ML-r2SCAN+rVV10 gives the Cu(111)/Ta-ended Ta₂AlC(0001) interface (remark: this method failed a lab check) a W_sep of 4.43 J/m2.
ML-r2SCAN+rVV10 gives the AgInTe₂(110)/Te₂O₅(001) interface (remark: this method failed a lab check) a W_sep of 0.54 J/m2.